Surrogate-model predictions

Calculations on substitutional zinc on the silicon sublattice paired with a Cl_i interstitial in diamond cubic Si in Fd-3m with surrogate HSE06 yield a binding energy of the neutral pair of 2.12 eV.